## rhombohedral B3 Be3 F4 Li1 O9 Zn3 (#160)
ML-r2SCAN results
Fröhlich α (electrons): 2.38

## tetragonal Ca1 O8 Sr1 W2 (#82)
ML-r2SCAN results
Fröhlich α (electrons): 5.5